At the ML-DFT-r2SCAN level, Pd2Nb2In (C2/m) shows an unscreened Drude ħω_p of 4.27 eV.
At the ML-DFT-r2SCAN level, Ni6PtZn5 (P2/m) shows an unscreened Drude ħω_p of 4.82 eV.
According to ML-DFT-r2SCAN, Hf2MnFe3 (R-3m) has an unscreened Drude ħω_p of 3.27 eV.
At the ML-DFT-r2SCAN level, WRe2Al (Fm-3m) shows an unscreened Drude ħω_p of 5.78 eV.
At the ML-r²SCAN+U level, MnCr2IrO8 (Cmmm) shows an unscreened Drude ħω_p of 1.74 eV.
At the ML-DFT-r2SCAN level, CoAu4Zn3 (P63mc) shows an unscreened Drude ħω_p of 5.36 eV.
At the ML-DFT-r2SCAN level, Ag2Pt9Ge (P-1) shows an unscreened Drude ħω_p of 3.77 eV.
According to ML-DFT-r2SCAN, PdRhAg2 (R3m) has an unscreened Drude ħω_p of 6.11 eV.